{"compound": "amorphous Sb-Si-Te-Se (26 at.% Si, 26 at.% Te and 6 at.% Se, balance Sb)", "method": "an ML model of a learned potential", "density [g/cm³]": 5.0}
{"compound": "HfSn₂O₆", "space_group": "Cmc2₁, #36", "method": "ML-PBE0", "electronic permittivity": 3.9}
{"compound": "Ga₈P₇N", "space_group": "F4̄3m, #216", "method": "ML-DFT-r2SCAN", "mean linear thermal expansion at 300 K [ppm/K]": 6}
{"compound": "actinium trichloride", "space_group": "P6₃/m, #176", "system": "S(Cl) center", "method": "ML-r2SCAN+rVV10 with HSE06 band edges", "remark": "further charges may be stable", "transition level above valence band (0/-1) [eV]": 2.5}
{"compound": "BaSn(PO₄)₂", "space_group": "P2₁/c, #14", "method": "ML-DFT-HSE06", "predicted band gap [eV]": 6.0}
{"compound": "Cu₅Au₄", "space_group": "I4/mmm, #139", "method": "ML-DFT-PBEsol", "resistivity at 300 K [μΩ cm]": 3.3}
{"compound": "(6 0 1) Li₂Al₄Te₇ surface", "space_group": "C2, #5", "method": "ML-DFT-r2SCAN", "ionization potential [eV]": 5.6}
{"compound": "Cr4AlGe", "space_group": "Pmc21", "method": "ML-DFT-r2SCAN", "shear modulus [GPa]": 79}
{"compound": "Hf4GeP3", "space_group": "Pm-3m", "system": "P migration by the vacancy mechanism, path: the easiest", "method": "ML-r2SCAN on a learned potential's paths", "migration barrier [eV]": 2.8}
{"compound": "junction between AlAs₀.₃₁₂₅P₀.₆₈₇₅ and InP, (110) orientation, at the in-plane lattice constant of InP", "method": "ML-HSE06 + spin-orbit coupling", "remark": "this method failed a lab check", "hole barrier from the first layer into the second [eV]": -0.1}
{"compound": "Rb₃Li₆H₄I₈", "space_group": "P6₃/mmc, #194", "method": "ML-r2SCAN+rVV10", "mean electron mass [electron masses]": 1.4}
{"compound": "CaPd6Al12", "space_group": "R-3m", "method": "ML-DFT-r2SCAN", "plasma frequency [eV]": 2.7}
{"compound": "PbHfO3/KTaO3 on PbZrO3(001)", "method": "an ML model of a dielectric-dependent hybrid + spin-orbit coupling", "remark": "this method failed a lab check", "electron barrier from the first layer into the second [eV]": -0.6}
{"compound": "junction between GaSb and Al₀.₁₂₅Ga₀.₈₇₅Sb, (001) orientation, at the in-plane lattice constant of In₀.₈₇₅Al₀.₁₂₅As", "method": "ML-HSE06 + spin-orbit coupling", "remark": "this method failed a lab check", "electron barrier from the first layer into the second [eV]": 0.1}
{"compound": "CoSi₂(111)–1L PtSe₂ interface", "method": "ML-r2SCAN+rVV10", "unrelaxed work of separation [J/m²]": 0.7}
{"compound": "(1 1 2) AgY₂SbTe₂ surface", "space_group": "I4̄m2, #119", "method": "ML-r2SCAN+rVV10", "surface energy [J/m²]": 0.7}
{"compound": "BaSnP2", "space_group": "C2/c", "method": "ML-r2SCAN+rVV10", "bulk modulus [GPa]": 43}
{"compound": "cubic ZnSe(110) covered by zinc-blende ZnTe(110)", "method": "ML-r2SCAN+rVV10 with HSE06 band edges", "valence offset (film less substrate) [eV]": 0.8}
{"compound": "La2Sn5 on InAs(110)", "method": "ML-r2SCAN with HSE06 band edges", "remark": "this method failed a lab check", "electron barrier [eV]": -0.5}
{"compound": "Ca2TeS", "space_group": "R-3m", "system": "(10-14) surface", "method": "ML-r2SCAN+rVV10", "ionization potential [eV]": 4.5}
{"compound": "BiIn₂VO₆", "space_group": "C2, #5", "method": "ML-r2SCAN+U", "remark": "without LO-TO splitting", "top optical phonon [cm⁻¹]": 651}
{"compound": "Cu₂FeO₃", "space_group": "C2/m, #12", "method": "ML-DFT-r2SCAN", "shear modulus [GPa]": 40}
{"compound": "junction between BaTiO₃ and K₀.₅Na₀.₅SbO₃, (001) orientation, at the in-plane lattice constant of SrHf₀.₂₅Ge₀.₇₅O₃", "method": "an ML model of a dielectric-dependent hybrid + spin-orbit coupling", "remark": "this method failed a lab check", "hole barrier from the first layer into the second [eV]": 1.0}
{"compound": "Ge(100) with a TiNi₃ overlayer", "method": "ML-DFT-r2SCAN", "interface energy [J/m²]": 1.0}